ML-HSE gives orthorhombic Dy3FeS6 [Cmc2_1, no. 36] an electronic part of the relative permittivity (ε$_{el}$) of 6.2.